Estimated by a model fitted to DFT

Crystal  Symmetry  Case  Functional  Remark  Transition level ε(4−/3−) measured from the VBM [eV]
α-quartz silicon dioxide  P3_221, #154  Ca on the Si site adjacent to Be on the Si site (CaSi–BeSi)  ML-estimated HSE06  shallow levels aren't counted  5.03